According to ML-r2SCAN+rVV10, the Ir(110)/single-layer BiOBr contact has an unrelaxed work of separation W_sep of 0.76 J/m².
At the ML-r2SCAN+rVV10 level, the ZrC(100)/single-layer h-BN contact shows an unrelaxed work of separation W_sep of 0.36 J/m².
At the ML-r2SCAN+rVV10 level, the Fe(110)/single-layer PtSe2 contact shows an unrelaxed work of separation W_sep of 1.81 J/m².
At the ML-r2SCAN+rVV10 level, the VTe2/single-layer BiOCl contact shows an unrelaxed work of separation W_sep of 0.22 J/m².
According to ML-r2SCAN+rVV10, the Cu3Au(111)/single-layer WSi2N4 contact has an unrelaxed work of separation W_sep of 0.45 J/m².
According to ML-r2SCAN+rVV10, the Ga(010)/single-layer MoSSe (S side down) contact has an unrelaxed work of separation W_sep of 0.52 J/m².
According to ML-r2SCAN+rVV10, monolayer BiOBr on 1T-TaS2 has an unrelaxed work of separation W_sep of 0.24 J/m².
According to ML-r2SCAN+rVV10, the Nb2CS2/single-layer SnSe2 contact has an unrelaxed work of separation W_sep of 0.26 J/m².
According to ML-r2SCAN+rVV10, the ZrN(100)/single-layer arsenene contact has an unrelaxed work of separation W_sep of 1.34 J/m².
According to ML-r2SCAN+rVV10, the Sc(0001)/single-layer h-BN contact has an unrelaxed work of separation W_sep of 1.52 J/m².
According to ML-r2SCAN+rVV10, the PdBi2/single-layer PdSe2 contact has an unrelaxed work of separation W_sep of 0.44 J/m².
At the ML-r2SCAN+rVV10 level, the Al(111)/single-layer HfS2 contact shows an unrelaxed work of separation W_sep of 0.51 J/m².
According to ML-r2SCAN+rVV10, the Nb2CS2/single-layer SnS contact has an unrelaxed work of separation W_sep of 0.41 J/m².
According to ML-r2SCAN+rVV10, monolayer phosphorene on As(01-12) has an unrelaxed work of separation W_sep of 0.39 J/m².
According to ML-r2SCAN+rVV10, the IrO2(110)/single-layer MoSi2N4 contact has an unrelaxed work of separation W_sep of 0.51 J/m².
At the ML-r2SCAN+rVV10 level, the Pd(110)/single-layer MoSe2 contact shows an unrelaxed work of separation W_sep of 1.47 J/m².